# Estimates from a network trained on simulations for materials that may not exist

With ML-r2SCAN meta-GGA, we obtain for Sn$_{2}$YO$_{4}$Br (No. 123) a static permittivity of 19.2.

With ML-r2SCAN meta-GGA, we obtain for Ga$_{4}$ZnCo$_{3}$ (No. 47) a plasma frequency of 3.77 eV.

Calculations on Au$_{3}$Zn$_{3}$Ta$_{2}$Sc (No. 191) with ML-r2SCAN meta-GGA yield an energy of formation of -0.25 eV per atom.

With ML-r²SCAN+D3, we obtain for amorphous Ge20S54Se26 (remark: a learned potential made the glass) a formation energy of -0.11 eV/atom.

With ML-r²SCAN+rVV10 with HSE06 band edges, we obtain for CuZn(110) in contact with LaInO$_{3}$(001) an electron barrier of 1.60 eV.

With ML-r²SCAN+rVV10, we obtain for cubic CdSe(110)/Ge$_{2}$ON$_{2}$(010) (remark: this method failed a lab check) a work of separation of 0.98 J/m².

With ML-r²SCAN+rVV10 with HSE06 band edges, we obtain for a Li$_{2}$PdO$_{2}$(001)/Si(100) stack a valence offset (film less substrate) of -1.61 eV.

Calculations on Y7Pd (Fm-3m) with ML-r2SCAN meta-GGA yield an estimated band gap of 0.00 eV.

Calculations on Ca2Mg3Co2SiRu3 (I-4) with ML-r2SCAN meta-GGA yield a plasma frequency of 2.17 eV.

Calculations on an In(001)/BaF$_{2}$(111) stack with ML-r²SCAN+rVV10 with HSE06 band edges (remark: this method failed a lab check) yield an electron barrier of 3.08 eV.

Calculations on IrSr$_{2}$Si (No. 160) with ML-r²SCAN+rVV10 yield an estimated band gap of 0.00 eV.

Calculations on Sn(100) in contact with MgF$_{2}$(110) with ML-r²SCAN+rVV10 with HSE06 band edges yield an electron barrier of 2.65 eV.

With ML-r2SCAN meta-GGA, we obtain for Ni$_{4}$ZnBe$_{3}$Br$_{16}$ (No. 78) (temperature: 300) a mean lattice thermal conductivity with one isotope of each element at 300 K by the Boltzmann equation in r2SCAN of 0.91 W/(m K).

With ML-r2SCAN meta-GGA, we obtain for Pb$_{2}$NiVLa$_{5}$N$_{2}$ (No. 166) a plasma frequency of 2.07 eV.

With ML-r²SCAN+rVV10, we obtain for HfSc$_{4}$Sb$_{5}$ (No. 71) an energy of formation of -1.03 eV per atom.

Calculations on AlBa$_{2}$KO$_{4}$(111) (No. 62) with ML-r2SCAN meta-GGA yield a surface energy of 0.74 J/m².